# Properties predicted by machine learning for known or invented materials

MgV2Ir3Sb3 (space group Imm2) was studied in ML-r²SCAN, where its estimated VBM–CBM gap equals 0.59 eV.